Surrogate-model predictions

surrogate r²SCAN+rVV10 predicts that the Yb (110)/Hf5Si3 (0001) interface has a work of separation of 2.01 J m-2. surrogate r²SCAN+rVV10 predicts that bixbyite-type In2O3 (110) with a Na (110) overlayer (remark: this method failed a lab check: a work of adhesion's change between two substrates) has a work of separation of 1.67 J m-2. surrogate r²SCAN+rVV10 gives I4/mcm W2B(211) on P4/nmm LaOBr(001) (remark: this method failed a lab check: work of separation) a work of separation of 0.51 J m-2. surrogate r²SCAN+rVV10 gives the Cu3AsS4 (010)/Cu2CdSiS4 (010) interface a work of separation of 0.82 J m-2.